Learned estimates of DFT results for known or invented materials (not simulated directly).

Calculations on K in the Co matrix (T = 450 K) with ML-r²SCAN yield a free energy of segregation to grain boundaries of -1.90 eV.
With ML-r²SCAN, we obtain for W in Pt at 600 K a free energy of segregation to grain boundaries of -0.03 eV.
Calculations on N in the Cu matrix (T = 700 K) with ML-r²SCAN yield a free energy of segregation to grain boundaries of -0.59 eV.
With ML-r²SCAN, we obtain for Sb in hcp Co at 650 K a free energy of segregation to grain boundaries of -0.59 eV.